Predictions of a model fitted to DFT for possibly hypothetical materials.

formula; symmetry; method; remark; predicted Eg [eV]
Cs2BeSnGeSe5; P-1; ML-r2SCAN; -; 1.9
Ba7GeTa16O48; P-31m; ML-r2SCANh; -; 4.5
FeRhO3; R3m; ML-r2SCAN+U; -; 1.2
C18H17FN2O; P-1; ML-r2SCAN+rVV10; -; 3.0
CuAg2Al6; Immm; ML-r2SCAN; -; 0.0
Cu5Ge4Pd40Au6; P4mm; ML-r2SCAN; -; 0.0
Ca2Ir2Ga3In; P21/m; ML-r2SCAN; -; 0.0
Ba4Sr3IClF12; P-6; ML-r2SCAN; -; 5.4
Cs3AsBr6NCl3; P21/c; ML-r2SCAN+rVV10; -; 1.9
Y8Zr6Al7NiPb4; I4/mmm; ML-r2SCAN; -; 0.0
NaInSb3P; Pnma; ML-r2SCAN; -; 0.6
Pr3MnBi5; P63/mcm; ML-r2SCAN+rVV10; 4f levels left out; 0.0
Al32O47; C2; ML-r2SCAN; -; 4.5
CaBiMn3AlO7; P31c; ML-r2SCAN+U; -; 1.8
Ag3Ge6As; P2/m; ML-r2SCAN; -; 0.0
YCrNbO7; R-3; ML-r2SCAN+rVV10; -; 2.7
ScAg2; Imma; ML-r2SCAN; -; 0.0
Ca4La; R-3m; ML-r2SCAN; -; 0.0
C18H20MgN6O8; P-1; ML-r2SCAN+rVV10; -; 2.9
OsPd16Pt15; Cm; ML-r2SCAN; -; 0.0
NiTaN2; P63/mmc; ML-r2SCAN; -; 0.0
La10AlZnTc2Ru2; P4mm; ML-r2SCAN; -; 0.0
Cs2SrGeO4; P21/c; ML-r2SCAN; -; 4.1
ordered HoAl0.5Ga0.5; R-3; ML-r2SCAN; 4f levels left out; 0.0
Mg4Pd5In; P4/mmm; ML-r2SCAN; -; 0.0
La2ScNb2PtN3; Pmc21; ML-r2SCAN; -; 0.0
Li2GdOsO6; I-4m2; ML-r2SCAN; -; 0.0
Tl3AsI6; C2; ML-r2SCAN+rVV10; -; 1.7
C14H14BrNO; P-1; ML-r2SCAN+rVV10; -; 3.1
Na3Mo2O8; C2/c; ML-r2SCAN+U; -; 2.0
BaTe2Al2; P4/nmm; ML-r2SCAN; -; 0.0
LiY3As2Te2; P-4m2; ML-r2SCAN+rVV10; -; 0.3